Surrogate-model predictions

Crystal & Symmetry & System & Functional & Remark & Result \\
\hline
wurtzite GaN & No. 186 & Li–Be defect pair (Li_i–Be_i) & ML-HSE06 & shallow levels aren't counted & transition level above valence band (+3/+1) 2.88 eV \\
anatase TiO2 & - & Zn–Ga defect pair (Zn_Ti–Ga_Ti) & ML-predicted HSE06 & shallow levels aren't counted & transition level above valence band (-1/-3) 1.37 eV \\
wurtzite AlN & P63mc & As on Al's site next to Sb on Al's site & ML-estimated HSE06 & shallow levels aren't counted & transition level above valence band (+2/+1) 3.38 eV \\
beta-Si3N4 & P63/m & Mg on Si's site next to Zr on Si's site & estimated HSE06 & shallow levels aren't counted & transition level above valence band (+1/0) 0.16 eV \\